Neural-network predictions for possibly hypothetical materials (not simulated directly):

## ScIr (space group Pm3̄m, cubic)
ML-PBEsol+SOC results
room-temperature resistivity: 4.3 uOhm cm

## Ni₂GdO₄ (space group Cmmm, orthorhombic)
ML-PBEsol results
room-temperature resistivity: 34 uOhm cm

## NiNb₇W₄ (space group P3̄m1, trigonal)
ML-r2SCAN results
room-temperature resistivity: 25 uOhm cm

## Nb7Ge3 (space group P63/mmc)
ML-PBEsol results
room-temperature resistivity: 101 uOhm cm

## Nd₂Nb₃Al₉GaNi₆ (space group P6/mmm, hexagonal)
ML-r2SCAN results
room-temperature resistivity: 35 uOhm cm

## YAg₂Ga₂ (space group I4/mmm, tetragonal)
ML-r2SCAN results
room-temperature resistivity: 15 uOhm cm

## Sc₂CeSe (space group R3̄m, rhombohedral)
ML-r2SCAN results
room-temperature resistivity: 94 uOhm cm

## Y₃Hf₃Al₈Fe₃Cu₃ (space group Immm, orthorhombic)
ML-r2SCAN results
room-temperature resistivity: 90 uOhm cm

## Hf4TiZn5 (space group I4/m)
ML-r2SCAN results
room-temperature resistivity: 43 uOhm cm

## Ta12MnAlSiB9 (space group Pmm2)
ML-r2SCAN results
room-temperature resistivity: 34 uOhm cm

## Al₂Pd₆RhH₉ (space group P3̄1m, trigonal)
ML-r2SCAN results
room-temperature resistivity: 13 uOhm cm

## LaScC₂ (space group Pnma, orthorhombic)
ML-r2SCAN results
room-temperature resistivity: 112 uOhm cm

## InSi₆Os (space group R3m, rhombohedral)
ML-r2SCAN results
room-temperature resistivity: 58 uOhm cm

## MnFeAl (space group I4mm, tetragonal)
ML-PBEsol+SOC results
room-temperature resistivity: 26 uOhm cm

## Ga₃HgS (space group Pnma, orthorhombic)
ML-r2SCAN results
room-temperature resistivity: 53 uOhm cm

## Ti2NbO6 (space group P42/mnm)
ML-r2SCAN results
room-temperature resistivity: 77 uOhm cm

## Pt2Pb3 (space group P4/mbm)
ML-r2SCAN results
room-temperature resistivity: 33 uOhm cm

## Sc₂BeCN (space group R3m, rhombohedral)
ML-r2SCAN results
room-temperature resistivity: 15 uOhm cm

## YPd₂Sn₂ (space group I4/mmm, tetragonal)
ML-r2SCAN results
room-temperature resistivity: 24 uOhm cm

## Cr₅Ge₃Ti (space group P6₃/mcm, hexagonal)
ML-r2SCAN results
room-temperature resistivity: 90 uOhm cm

## TiNb₄Cr₃ (space group Pmmm, orthorhombic)
ML-PBEsol results
room-temperature resistivity: 26 uOhm cm

## SeI3 (space group P63/mcm)
ML-PBEsol+SOC results
room-temperature resistivity: 51 uOhm cm

## Y₅GeS₄ (space group I4/m, tetragonal)
ML-r2SCAN results
room-temperature resistivity: 22 uOhm cm

## Sr3Al7Tl4 (space group C2/m)
ML-r2SCAN results
room-temperature resistivity: 41 uOhm cm